Surrogate-model predictions

compound & method & remark & result \\
\hline
rock salt-type ZrN (001)/Ca (111) interface & surrogate r2SCAN+rVV10 & this method has passed no lab check, and failed one on pairs that react & ideal work of separation (W_sep) 1.37 J/m^2 \\
olivine-type BeAl₂O₄ (101)/Rh (001) interface & surrogate r2SCAN+rVV10 & this method failed a lab check: a work of adhesion's change between two substrates & ideal work of separation (W_sep) 1.91 J/m^2 \\
WB (112)/LuMg (110) & surrogate r2SCAN+rVV10 & - & separation work 3.42 J/m^2 \\
NiSb (101̄0)/AlB₂ (0001) & surrogate r2SCAN+rVV10 & - & separation work 1.41 J/m^2 \\
Im-3m Cr(110) on Fd-3m Ge(110) & surrogate r2SCAN+rVV10 & this method failed a lab check: work of separation & separation work 3.1 J/m^2 \\
R-3c LaCuO3(01-12) on P63/mmc WSe2(0001) & surrogate r2SCAN+rVV10 & this method failed a lab check: work of separation & separation work 0.6 J/m^2 \\
Nb₆C₅ (111̄)/hexagonal NbN (101̄2) & surrogate r2SCAN+rVV10 & - & separation work 3.73 J/m^2 \\
C2/m Pt3Si(10-1) on P63/mmc Mg(0001) & surrogate r2SCAN+rVV10 & - & separation work 2.97 J/m^2 \\